## CsCa4SnHg2F15 (P1, #1)
ML-DFT-r2SCAN results
cohesive energy with spin-orbit coupling: 4.4 eV/atom